(21-34)-oriented Sc6SbO12 surface (R-3)
functional: ML-DFT (r2SCAN)
work function Φ: 6.15 eV